Machine-learning estimates, not calculations

compound	space group	system	method	result
molybdenite (MoS2)	P6_3/mmc	pair made of an aluminum atom occupying a molybdenum lattice site and fluorine in an interstitial position	ML-HSE06 hybrid DFT	binding energy (positive if they attract) (between neutral defects) 0.36 eV
SnO2	P4_2/mnm	bromine hopping between interstitial positions, rutile, singly positive	surrogate r2SCAN meta-GGA	migration barrier 0.48 eV